formula	space group	case	functional	remark	result
RuSi	P213	Al on Si's site, in the growth that favours it most	ML-r2SCAN with HSE06 band edges	further charges may be stable	defect formation enthalpy with the Fermi energy at midgap 0.40 eV
single-layer Bi2Se3 contacted by Hf(0001)	-	-	ML-r2SCAN+rVV10 with HSE06 band edges	this method failed a lab check	electron injection barrier -0.48 eV
monoclinic TiBa2O4	P2_1/c	Sr-on-Ti substitution, at the allowed chemical potentials that minimize its formation energy	ML-r2SCAN with HSE06 band edges	further charges may be stable	defect formation enthalpy with the Fermi energy at midgap 1.68 eV
HgSe	F-43m	-	ML-r2SCAN+rVV10	-	α_V/3 at 300 K 4.1 ×10⁻⁶ K⁻¹
cubic TaTl3S4	I-43m	-	ML-r2SCAN+rVV10	without LO-TO splitting	highest optical phonon frequency at Γ 426 cm^-1
Zn2MoO5	P21/m	(010) surface	ML-r2SCAN+rVV10	-	ionization energy 7.04 eV
W(110)/pseudobrookite-type Ta3N5(110)	-	-	ML-r2SCAN+rVV10 with HSE06 band edges	-	electron injection barrier 0.35 eV
cubic BaSnO3(100)/orthorhombic BaPdS2(110) heterojunction	-	-	ML-r2SCAN+rVV10 with HSE06 band edges	-	VBO (BaSnO3 relative to BaPdS2) -2.09 eV
β-(AlxGa1−x)2O3 (x = 0.25)/β-AlInxGa1−xO3 (x = 0.5) heterojunction (substrate: β-Al0.25Ga1.75O3(010))	-	-	an ML model of a dielectric-dependent hybrid + SOC	this method failed a lab check	CBO (β-AlIn0.5Ga0.5O3 relative to β-Al0.5Ga1.5O3) -0.49 eV
rhombohedral LaKTe2	R-3m	Zr-on-La substitution	ML-r2SCAN+rVV10 with HSE06 band edges	further charges may be stable	trap level E_t − E_v (+/0) 1.61 eV
Mo2C contact to AlGaAs2(110)	-	-	ML-r2SCAN	-	interfacial energy 1.70 J/m²
monoclinic BaBeAsO4F	Cc	-	ML-r2SCAN	-	effective mass of electrons 0.55 m0